Estimated by a model fitted to DFT

crystal  system  method  migration barrier [eV]
GaN  Zr hopping between interstitial positions, q = +3  ML-r²SCAN  1.67